1. AsH10Pt4WSO8 (P-1): ML-HSE06 optical birefringence 0.388
2. tetragonal BeHfN2 (#141): ML-HSE06 optical birefringence 0.050
3. triclinic RaSc2(SeO3)4 (#2): ML-HSE06 optical birefringence 0.114
4. CaTe2O6F2 (P-3): ML-HSE06 optical birefringence 0.176
5. orthorhombic SrCl2 (#58): ML-HSE06 optical birefringence 0.029
6. orthorhombic BaCo3(SbO4)3 (#74): ML-HSE06 optical birefringence 0.110
7. cubic CdZrO3 (#221): ML-r2SCANh, of the electrons alone, at long wavelengths optical birefringence 0.000
8. monoclinic ZrV3O8 (#8): ML-r2SCAN+U and HSE06 optical birefringence 0.159
9. rhombohedral Rb2KAl3F12 (#166): ML-HSE06 optical birefringence 0.003
10. hexagonal Ba3(BO3)P (#194): ML-r²SCAN optical birefringence 0.053
11. triclinic Rb2SiSnHg3S4O4 (#2): ML-HSE06 optical birefringence 0.258
12. tetragonal Ba3(VSe4)(VO4) (#140): ML-r²SCAN optical birefringence 0.455
13. trigonal Al3V3Cu2Mo2S10O30 (#165): ML-r2SCAN+U and HSE06 optical birefringence 0.064
14. orthorhombic CdCuO2 (#31): ML-r²SCAN optical birefringence 0.285
15. orthorhombic SrAu2P4 (#70): ML-r²SCAN optical birefringence 0.742
16. orthorhombic Ba2ScBiO5 (#74): ML-HSE06 optical birefringence 0.056
17. orthorhombic Ca2Sn: ML-r²SCAN optical birefringence 0.207
18. triclinic MgGa2SnO6 (#2): ML-HSE06 optical birefringence 0.058
19. monoclinic NaIrBr4 (#12): ML-HSE06 optical birefringence 0.294
20. trigonal NaCaSn2(BO3)2F (#163): ML-r²SCAN optical birefringence 0.161
21. orthorhombic SrTm2S4 (#62): ML-r²SCAN optical birefringence 0.068
22. monoclinic Ca2In5RuO10 (#4): ML-r2SCAN and HSE06 optical birefringence 0.102
23. monoclinic SnMn3O8 (#8): ML-HSE06 optical birefringence 0.425
24. monoclinic Sr2SnIrO6 (#12): ML-HSE06 optical birefringence 0.215
25. Li2BaGeO4 (I-4): ML-r2SCAN, of the electrons alone, at long wavelengths optical birefringence 0.018
26. monoclinic Li3InF6 (#14): ML-HSE06 optical birefringence 0.011
27. orthorhombic MgZnGeO4 (#74): ML-HSE06 optical birefringence 0.034
28. trigonal HgCd4Se5 (#156): ML-r²SCAN optical birefringence 0.045
29. monoclinic SrSnGeO5 (#15): ML-HSE06 optical birefringence 0.045
30. monoclinic CaSb2HfO6 (#14): ML-r²SCAN optical birefringence 0.101
31. tetragonal MgZrN2 (#141): ML-r2SCAN, of the electrons alone, at long wavelengths optical birefringence 0.105
32. tetragonal Ti2Nb3Bi2As3PdRu4 (#122): ML-r²SCAN optical birefringence 0.047